Estimates, from a fitted model

Columns: ML-estimated formation enthalpy [eV/at.]; ML-estimated atomic volume [Å³]
Ho2SiO4F2 | -3.88 11.84
Ga2Sb | -0.08 23.2
Ba2CoCuS4 | -1.43 23.2
Si2In | 0.09 20.3
Bi2B2Br2O5 | -1.79 16.53
Rb2NaNdCl6 | -2.43 30.8
CaH4SeO6 | -1.48 10.94
TmBiO3 (Pnma, orthorhombic) | -2.56 14.70
NaAlBr4 | -1.57 32.6
PrNbO4 | -3.39 13.57
Mn2O15S5Zr | -1.85 14.15
SCN | 0.50 17.87
Ag16Ge2Rh2Se15 | -0.21 21.9
Sr2Si3Ni2O10 | -2.81 12.12
LuGe | -0.89 21.1
Rb2SiBr6 | -1.47 32.3
BaF2(H2O)2 (P21/c) | -2.06 10.67
CsInCl4 (P21/c, monoclinic) | -1.73 32.8
CaMg2S3O12 | -2.32 12.14
Gd5Sn3 | -0.81 28.9
Si15Ni85 | -0.28 10.88
Hf0.9Si0.1C0.97 | -0.98 12.69
C2Te3 | 0.58 26.4
Ag3PdPbI3O13 | -0.48 15.26